## Na4Al3Ge3O12Cl sodalite
ML-r2SCAN results
phonon free energy at 100 K: 71.3 meV per atom

## InSn4S5 [I4/m]
ML-r2SCAN results
phonon free energy at 100 K: 15.5 meV per atom

## Ca4Ga2BN5 [Cmcm]
ML-r2SCAN results
phonon free energy at 100 K: 66.8 meV per atom

## AgSb(CrO4)2 [P-1]
ML-r2SCAN results
phonon free energy at 100 K: 67.5 meV per atom

## NiCu2O4 [C2/c]
ML-r2SCAN results
phonon free energy at 100 K: 68.4 meV per atom

## Ca3N3Ga [P-6m2]
ML-r2SCAN results
phonon free energy at 100 K: 54.5 meV per atom

## La4Te3O3 [R3m]
ML-r2SCAN+rVV10 results
phonon free energy at 100 K: 26.5 meV per atom

## Na2AsNbO6 [R3]
ML-r2SCAN results
phonon free energy at 100 K: 67.2 meV per atom

## RaSbF5 [Pbcm]
ML-r2SCAN results
phonon free energy at 100 K: 33.9 meV per atom

## hydrogen chloride [C2/c]
ML-r2SCAN+rVV10 results
phonon free energy at 100 K: 123.9 meV per atom

## VTeS4 [P-1]
ML-r2SCAN+rVV10 results
phonon free energy at 100 K: 37.1 meV per atom

## AuTa3O9 [P-1]
ML-r2SCAN results
phonon free energy at 100 K: 66.8 meV per atom

## LiEuNb4CoAs2 [Pmma]
ML-r2SCAN results
phonon free energy at 100 K: 30.6 meV per atom

## ZnBi2F6 [I4_1/acd]
ML-r2SCAN results
phonon free energy at 100 K: 31.9 meV per atom

## triiron tetrasulfide [Cmcm]
ML-r2SCAN+U results
phonon free energy at 100 K: 36.2 meV per atom

## Mg2GeO3 [P-3m1]
ML-r2SCAN+U results
phonon free energy at 100 K: 64.3 meV per atom

## KYFeCl6 [C2]
ML-r2SCAN+U+rVV10 results
phonon free energy at 100 K: 22.3 meV per atom

## Mg6Co16Si7 [Fm-3m]
ML-r2SCAN results
phonon free energy at 100 K: 44.9 meV per atom

## Sb4As3Se [Pm]
ML-r2SCAN+rVV10 results
phonon free energy at 100 K: 12.3 meV per atom

## BaI2N8 [C2/m]
ML-r2SCAN results
phonon free energy at 100 K: 82.2 meV per atom

## MgCoP4O12 [Pmna]
ML-r2SCAN results
phonon free energy at 100 K: 98.1 meV per atom

## Na3U2Tl8Rh3F30 [Pm]
ML-r2SCAN+U results
phonon free energy at 100 K: 33.6 meV per atom

## AgTi6V3S18 [P-3m1]
ML-r2SCAN results
phonon free energy at 100 K: 39.6 meV per atom

## VRbO3 [P2_1/c]
ML-r2SCAN results
phonon free energy at 100 K: 59.9 meV per atom